Estimates, from a fitted model

Columns: ML-estimated highest phonon frequency [THz]; ML-estimated bulk modulus [GPa]; ML-estimated thermal conductivity [W/(m K)]; ML-estimated formation enthalpy [eV/atom]
Ga3ErCa3Si3H6: 33.5, 58, 2.5, -0.45
PdCs2N2: 33.5, 25, 1.7, -0.23
PtCuK2Cl8: 11.2, 17, 0.9, -1.2
cesium hexafluorostannate(IV) (Cs2SnF6): 16.9, 18, 1.7, -3.0
Ag2FeGeS4 [Pmn21]: 11.8, 62, 0.69, -0.41
Tb2Se2S7: 13.3, 39, 2.0, -1.2
RhLiCs2Br6: 8.28, 17, 0.46, -1.5
MnICl: 7.67, 20, 1.4, -1.2
P2Pd3O8: 33.5, 42, 6.8, -1.6
Sm0.7Gd0.3ScO3 [Pnma, orthorhombic]: 20.3, 180, 2.2, -3.9
YSr3B3O9: 39.9, 77, 1.7, -3.3
VNbCu6S8: 13.8, 48, 3.2, -0.67
FeZn3La3O9: 19.6, 160, 3.3, -2.7
CaFe1.94Co0.06As2 [I4/mmm]: 8.39, 63, 2.7, -0.58
H5PtC4SO3F3: 94.5, 12, 1.4, -0.8
Be0.2Zn0.8Se [F-43m, cubic]: 14.4, 70, 5.4, -0.9